Estimates, from a fitted model

The ML-estimated refractive index of MoTb3O6Cl3 is 2.0 (room temperature).